Output of a DFT surrogate for materials that may not exist.

Au$_{2}$IrNb [P4$_{2}$/mmc, tetragonal]
functional: ML-DFT-r2SCAN
wavelength of the reflectance dip: 560 nm

In$_{5}$Ni$_{2}$Pt$_{3}$Tb$_{5}$ [R$\bar{3}$m, rhombohedral]
functional: ML-DFT-r2SCAN
wavelength of the reflectance dip: 443 nm

VGaSi [F-43m]
functional: ML-DFT-r2SCAN
wavelength of the reflectance dip: 515 nm

B$_{3}$C$_{10}$Ca$_{4}$Ga$_{3}$Li$_{4}$ [P3m1, trigonal]
functional: ML-DFT-r2SCAN
wavelength of the reflectance dip: 498 nm

Ba$_{2}$Mn$_{4}$SbSn$_{3}$ [Cm, monoclinic]
functional: ML-DFT-r2SCAN
wavelength of the reflectance dip: 498 nm

CaPt$_{2}$ScZn$_{2}$ [P$\bar{3}$m1, trigonal]
functional: ML-DFT-r2SCAN
wavelength of the reflectance dip: 467 nm

Mn24Al5 [I-43m]
functional: ML-DFT-r2SCAN
wavelength of the reflectance dip: 482 nm

BaCa$_{2}$Mg$_{3}$ [P$\bar{3}$m1, trigonal]
functional: ML-DFT-r2SCAN
wavelength of the reflectance dip: 654 nm

CrGe$_{2}$K [P4/mmm, tetragonal]
functional: ML-DFT-r2SCAN
wavelength of the reflectance dip: 488 nm

Pu$_{4}$SrTe$_{8}$Y$_{3}$ [R$\bar{3}$m, rhombohedral]
functional: ML-r²SCAN+rVV10
wavelength of the reflectance dip: 523 nm

AuRh$_{3}$Sc$_{3}$Si$_{2}$ [P$\bar{6}$2m, hexagonal]
functional: ML-DFT-r2SCAN
wavelength of the reflectance dip: 524 nm

Li₂Dy₂₄C [P-4n2]
functional: ML-DFT-r2SCAN
wavelength of the reflectance dip: 602 nm

YCoGe3 [Cmmm]
functional: ML-DFT-r2SCAN
wavelength of the reflectance dip: 535 nm

Bi$_{6}$SbTe$_{5}$ [Pmmn, orthorhombic]
functional: ML-r²SCAN+rVV10
wavelength of the reflectance dip: 606 nm

Ba5Cr3Ru2O14 [P-3m1]
functional: ML-DFT-r2SCAN
wavelength of the reflectance dip: 530 nm

BGaTi$_{2}$ [P6$_{3}$/mmc, hexagonal]
functional: ML-DFT-r2SCAN
wavelength of the reflectance dip: 537 nm

P$_{2}$Pt$_{2}$SrY [P$\bar{3}$m1, trigonal]
functional: ML-DFT-r2SCAN
wavelength of the reflectance dip: 418 nm

As$_{4}$Hf$_{2}$Ni$_{4}$Zr [Pm, monoclinic]
functional: ML-DFT-r2SCAN
wavelength of the reflectance dip: 500 nm

Ag$_{5}$B$_{2}$ZnZr$_{2}$ [I4mm, tetragonal]
functional: ML-DFT-r2SCAN
wavelength of the reflectance dip: 472 nm

AuHf$_{3}$Re$_{2}$ [P4/mmm, tetragonal]
functional: ML-DFT-r2SCAN
wavelength of the reflectance dip: 463 nm

Ir$_{4}$MgSe$_{3}$Sr$_{2}$ [P$\bar{4}$m2, tetragonal]
functional: ML-DFT-r2SCAN
wavelength of the reflectance dip: 480 nm

LaMgNi [Pnma, orthorhombic]
functional: ML-DFT-r2SCAN
wavelength of the reflectance dip: 555 nm

Nb$_{6}$Pd$_{5}$Zn [Cmmm, orthorhombic]
functional: ML-DFT-r2SCAN
wavelength of the reflectance dip: 419 nm

NiSe [P6$_{3}$/mmc, hexagonal]
functional: ML-DFT-r2SCAN
wavelength of the reflectance dip: 445 nm